A fitted model's guesses (not simulated directly).

ML-DFT (r2SCAN) predicts that Ag in dilute solid solution in bcc chromium metal has a dissolution energy from the elemental solute of 1.91 eV.
ML-DFT (r2SCAN) gives Ba2AuPd4Si3 [P-4m2, No. 115] an estimated band gap of 0.00 eV.